Estimates, from a fitted model

# ML-estimated band gap energy [eV]; ML-estimated Young's modulus [GPa]
Ni1.6Mg0.4Mo3O8: 1.57 173
Na₀.₆K₀.₄AsSe₂: 1.92 25.2
C₂.₂Si₀.₈N₄: 5.48 41.7
Ba2CoO5: 1.42 78
K3Cr2As3S12: 1.43 28.6
Sr0.46Ba0.54Na2V2FeO8: 1.73 101
CsAg2P3Se6: 2.08 25.1
TbNaSe₂ (R-3m, no. 166): 2.97 63